All results below come from a machine-learned surrogate that estimates what the named method would give; none is a calculation or measurement. Some random noise has been added.

Based on ML-estimated DFT-HSE06, the binding energy (positive if they attract) (between neutral defects) for a H–Y defect pair (H<sub>i</sub>–Y<sub>Ge</sub>) in zinc-blende SiGe (an ordered alloy) is estimated at about 2.6 eV.
Next is zinc at an interstitial site sitting between the Cr3Si (A15) film and the Si(110) surface (remark: an idealized interface), where ML-estimated DFT-r2SCAN puts the best-site segregation energy at -2.2 eV.
In ML-estimated DFT-r2SCAN, the relaxed film-substrate work of separation associated with an overlayer of Ir(111) on VN(001) with aluminum at an areal density of 3.3 nm^-2 at the buried interface (remark: not checked against measurements) is 1.3 J/m2.
At the ML-estimated DFT-r2SCAN level, the energy of segregation (dopant at the optimal interface site minus dopant in the semiconductor) for ScPt on Si(111) with bismuth occupying one Si site at the interface (remark: an idealized interface) is -0.8 eV.
Here the impurity-modified work of separation for the Fe(110)/Al-terminated LiAlO2(101) interface after the addition of 1.2e15 atoms/cm² of oxygen (remark: this method failed a lab check: a work of adhesion's change between two substrates) is given by ML-estimated r2SCAN+rVV10 as 0.74 J/m2.
The ML-estimated DFT-r2SCAN functional places the segregation energy per dopant atom for the platinum interstitial at the plane of contact between Mo (bcc) and Ge(111) (remark: an idealized interface) at about -2.68 eV.
With ML-estimated DFT-HSE06, the binding energy (positive if they attract) (between neutral defects) for a complex of an interstitial H atom and a S-site vacancy in zinc-blende ZnS (#216) is 3.6 eV.
For a system consisting of nickel at an interstitial site at the interface of Si(111) with an overlayer of NiGa (remark: an idealized interface), the ML-estimated DFT-r2SCAN interface segregation energy (lowest-energy interface site minus semiconductor bulk site) is about -1.7 eV.
We report the ML-estimated DFT-HSE06 E_bind (positive = bound) for neutral defects for a La–S defect pair (La_Si–S_i) in zinc blende SiGe (ordered alloy) as 1.9 eV.
Here the interfacial dopant segregation energy for a single sulfur interstitial at the interface of TiZrO4 on Ge(001) (remark: an idealized interface; a learned potential made the glass) is given by ML-estimated DFT-r2SCAN as -1.2 eV.
For the binding energy of the complex (positive = bound) for neutral defects for a defect pair of B in an interstitial position and Si replacing In in InGaZnO₄ (P2/m, #10, an ordered alloy), the ML-estimated DFT-HSE06 value is 0.3 eV.
The table lists the ML-estimated DFT-HSE06 pair binding energy (neutral defects, isolated defects minus complex) for the (Ge_Si–Sr_Si) defect complex in diamond cubic elemental silicon as 0.3 eV.
ML-estimated r2SCAN+rVV10 work of separation after relaxation for an overlayer of Ni(001) on SrO-terminated SrTiO3(001) with fluorine at a dose of 2.6e14 cm^-2 at the buried interface (remark: this method failed a lab check: a work of adhesion's change between two substrates): 1.0 J/m2.
At the ML-estimated DFT-HSE06 level, the binding energy (positive if they attract) (between neutral defects) for interstitial Ni next to P at the Cd position in CdTe (cadmium telluride) is about 2.1 eV.
ML-estimated DFT-r2SCAN | an extra gold atom between lattice sites at the plane of contact between RhSi (FeSi type) and Ge(110) (remark: an idealized interface) | segregation energy (energy change on moving the dopant from inside the semiconductor to its most stable interface site) | -2.2 eV
